formula	functional	minimum distance across the interface d_min [Å]
Fm-3m Pt(111) on Pm-3m ScRh3(111)	ML-r2SCAN+rVV10	2.7
film of SrSnO3(010) on MgMoN2(10-12)	ML-r2SCAN+rVV10	2.0
R-3m RbLuS2(10-11) on Pbcn Rh2O3(010)	ML-r2SCAN+rVV10	2.2
film of SrF2(110) on CaCd2P2(0001)	ML-r2SCAN+rVV10	2.4
film of PrOBr(001) on TaIr3(100), fit 3	ML-r2SCAN+rVV10	2.6
Pnnm NiSb2(010) on C2/m ZnGe(110)	ML-r2SCAN+rVV10	2.5
film of NbSi2(10-10) on YScO3(001)	ML-r2SCAN+rVV10	1.8
film of Ca4As2O(001) on AlP(111)A	ML-r2SCAN+rVV10	2.6
film of LaRu2(100) on Ag2SO4(011)	ML-r2SCAN+rVV10	2.2
film of IrSi(011) on Pt3Ge(112)	ML-r2SCAN+rVV10	2.3
I4/mcm W5Si3(110) on F-43m AlP(110)	ML-r2SCAN+rVV10	2.4
film of HfSiO4(101) on MoO3(100)	ML-r2SCAN+rVV10	2.4
Fm-3m Al(110) on R-3m B6P(0001)	ML-r2SCAN+rVV10	2.2
film of LaSeF(0001) on WSe2(0001)	ML-r2SCAN+rVV10	3.0
film of Hf2S(10-10) on NaBiO3(0001)	ML-r2SCAN+rVV10	1.9
film of CaMg2Sb2(10-11) on CaO(100)	ML-r2SCAN+rVV10	2.0
film of Co2Si(001) on SrZnF4(001)	ML-r2SCAN+rVV10	1.8
film of monoclinic Ga2O3(100) on Gd2O3(110)	ML-r2SCAN+rVV10	1.9
P212121 ZnO2H2(001) on P42/mnm SnO2(110)	ML-r2SCAN+rVV10	1.9
film of YOF(0001) on TeO2(101)	ML-r2SCAN+rVV10	2.4
Fddd Ag2SO4(111) on P63/mmc MoSe2(0001)	ML-r2SCAN+rVV10	2.8
Fm-3m NaF(100) on P-3m1 Pd3P2S8(0001)	ML-r2SCAN+rVV10	3.0
Fm-3m TiC(100) on P4/mmm Ba2Nb5O9(001)	ML-r2SCAN+rVV10	2.3
P4/nmm ZrSiS(001) on Pnma SrTa2O6(101)	ML-r2SCAN+rVV10	2.6